| Formula | Symmetry | Functional | Remark | Result |
|---|---|---|---|---|
| Cu₆Sn₅(001) contact to SrTe(100) | - | ML-r2SCAN+rVV10 with HSE06 band edges | this method failed a lab check | Schottky barrier Φn 0.92 eV |
| Zr3ON3 | P1 | ML-r²SCAN | - | shear modulus G 120 GPa |